# Learned estimates of DFT results for materials that may not exist

## triclinic Be₁₀Cd₂Mg₃Se₁₅ (P-1, triclinic)
ML-r²SCAN results
electronic part of the relative permittivity at the r²SCAN level: 5.43

## GaSiS (Cmcm)
ML-HSE06 results
clamped-ion dielectric permittivity ε(∞): 7.08